ML-r²SCAN predicts that K2NaLiAl4Ge4 [P4/nmm] has a cohesive energy (E_coh) of 3.15 eV per atom.
ML-r²SCAN gives CuGaVMg [#11] a cohesive energy (E_coh) of 3.42 eV per atom.
ML-r²SCAN predicts that HfSr3O5 [#13] has a cohesive energy (E_coh) of 6.19 eV per atom.
ML-r²SCAN gives Al2PdMn [#139] a cohesive energy (E_coh) of 4.17 eV per atom.
ML-r²SCAN+rVV10 predicts that Zn2AuRh3Sc2 [#123] has a cohesive energy (E_coh) of 4.93 eV per atom.
ML-r²SCAN predicts that Zn3La3As28P14 [#62] has a cohesive energy (E_coh) of 3.31 eV per atom.
ML-r²SCAN predicts that MnGaSiAg [#225] has a cohesive energy (E_coh) of 3.27 eV per atom.
ML-r²SCAN+rVV10 predicts that BeZnO2 [#31] has a cohesive energy (E_coh) of 5.12 eV per atom.
ML-r²SCAN+rVV10 predicts that Li4Sr14B2Br21O19 [#14] has a cohesive energy (E_coh) of 4.52 eV per atom.
ML-r²SCAN gives YOs3IrAs12 [R-3] a cohesive energy (E_coh) of 4.52 eV per atom.
ML-r²SCAN gives Ir7Co3Al2Ti3Li3 [#157] a cohesive energy (E_coh) of 5.65 eV per atom.
ML-r²SCAN predicts that LaCoRuP2 [I-4m2] has a cohesive energy (E_coh) of 5.42 eV per atom.
ML-r²SCAN gives Zr2AsPN6 [#14] a cohesive energy (E_coh) of 5.60 eV per atom.
ML-r²SCAN gives Zr3Ru2Pt [P-3m1] a cohesive energy (E_coh) of 6.66 eV per atom.
ML-r²SCAN gives V2Zn3S8 [#119] a cohesive energy (E_coh) of 3.71 eV per atom.
ML-r²SCAN predicts that BiInCo [#216] has a cohesive energy (E_coh) of 2.91 eV per atom.
ML-r²SCAN gives Zn2YSO6 [#12] a cohesive energy (E_coh) of 4.77 eV per atom.
ML-r²SCAN predicts that U3In [Pm-3m] has a cohesive energy (E_coh) of 4.80 eV per atom.
ML-r²SCAN predicts that Pt4Ir3MgSc2 [#115] has a cohesive energy (E_coh) of 6.17 eV per atom.
ML-r²SCAN predicts that Zn2Au2YCa [#164] has a cohesive energy (E_coh) of 3.38 eV per atom.
ML-r²SCAN predicts that In4Ga5Zn2 [#2] has a cohesive energy (E_coh) of 2.33 eV per atom.
ML-r²SCAN predicts that IrRh2V [#40] has a cohesive energy (E_coh) of 6.20 eV per atom.
ML-r²SCAN predicts that Ni8Sb2B3 [#75] has a cohesive energy (E_coh) of 4.84 eV per atom.
ML-r²SCAN predicts that Tl6ZnSiW3O17 [#8] has a cohesive energy (E_coh) of 5.09 eV per atom.